Machine-learning estimates, not calculations

When a Zr (0001)/YSe (100) junction is calculated with estimated r²SCAN+rVV10, the work of separation per unit area is 1.86 J/m^2.
When a PdCoO2 (0001)/Nb3Al2C (100) junction is calculated with estimated r²SCAN+rVV10, the work of separation per unit area is 5.09 J/m^2.
We ran estimated r²SCAN+rVV10 on an YB6 (110)/AgAlO2 (10-10) junction (remark: this method failed a lab check: work of separation) and found that its work of separation per unit area is 2.14 J/m^2.
We ran estimated r²SCAN+rVV10 on a Nb2B3 (010)/WC (10-10) junction and found that its work of separation per unit area is 5.01 J/m^2.
We ran estimated r²SCAN+rVV10 on a tetragonal MoO2 (001)/BaNb7O9 (001) junction and found that its work of separation per unit area is 1.49 J/m^2.
When Pm-3m FeNi3(111) on Pm-3m BaMoO3(111) is calculated with estimated r²SCAN+rVV10, the work of separation per unit area is 3.31 J/m^2.
We ran estimated r²SCAN+rVV10 on Fm-3m Co(111) on Fddd RuGa2(001) (remark: this method failed a lab check: work of separation) and found that its work of separation per unit area is 3.68 J/m^2.
We ran estimated r²SCAN+rVV10 on an IrGe (101)/ZrH2 (101) junction and found that its work of separation per unit area is 2.6 J/m^2.
When a NdCd (111)/WSi2 (001) junction is calculated with estimated r²SCAN+rVV10, the work of separation per unit area is 2.84 J/m^2.
We ran estimated r²SCAN+rVV10 on the Pb (001)/Nb2O5 (111) (B-type pentoxide structure) interface (remark: this method failed a lab check: a work of adhesion's change between two substrates) and found that its interface separation energy is 0.42 J/m^2.
When Pm-3m NbIr3(100) on P21/m TaSe3(001) is calculated with estimated r²SCAN+rVV10, the work of separation per unit area is 2.59 J/m^2.
When a NbC (100)/BiF3 (010) junction is calculated with estimated r²SCAN+rVV10 (remark: this method failed a lab check: work of separation), the work of separation per unit area is 0.79 J/m^2.